Estimates, from a fitted model

# ML-estimated bulk modulus B [gigapascals]; ML-estimated formation enthalpy [eV/at.]; ML-estimated volume per atom [Å³/atom]
SmSn3Mn: 64, -0.47, 23.3
NiAs3: 109, -0.19, 17.59
BaPd3O4: 149, -1.26, 13.59
Ho2Zr4N6C: 209, -1.81, 12.58
CsNa0.06Li1.94Cl3: 20.9, -2.19, 25.1
KCdNi2F7: 73, -2.45, 13.19
GdFe4Ge12: 114, -0.19, 16.03
Li2CaSi2O6: 85, -3.08, 11.22